Calculated results with some random noise added

Task: estimate the approximate HSE06 result for Sr substituting for Hf paired with Sc substituting for Hf in ferroelectric orthorhombic HfO2.
Answer: transition level above valence band (0/-1) 1.02 eV

Task: estimate the approximate HSE06 result for Si on the C site paired with Ga substituting for Si in 4H-SiC (remark: Ga_Si–Si_C(+5) can rearrange into a lower defect; Ga_Si–Si_C(+5) may not be converged; Ga_Si–Si_C(+1) can rearrange into a lower defect; Ga_Si–Si_C can rearrange into a lower defect).
Answer: transition level above valence band (+5/+1) 0.03 eV

Task: estimate the approximate HSE06 result for Ta substituting for Zr paired with La substituting for Zr in monoclinic ZrO2.
Answer: transition level above valence band (0/-1) 5.2 eV

Task: estimate the approximate HSE06 result for a missing Ga atom paired with Mg substituting for Ga in ZB GaAs (remark: Mg_Ga–v_Ga(0) can rearrange into a lower defect; the host may rearrange around Mg_Ga–v_Ga(0); Mg_Ga–v_Ga can rearrange into a lower defect).
Answer: transition level above valence band (0/-2) 0.23 eV

Q: What does approximate HSE06 give for a missing Al atom paired with Mg substituting for Al in θ-Al2O3 (C2/m, no. 12) (remark: Mg_Al–v_Al can rearrange into a lower defect)?
A: The transition level above valence band (-1/-2) is 1.06 eV.

Q: What does approximate HSE06 give for N substituting for O paired with F substituting for O in hafnon (HfSiO4)?
A: The transition level above valence band (+3/+2) is 0.48 eV.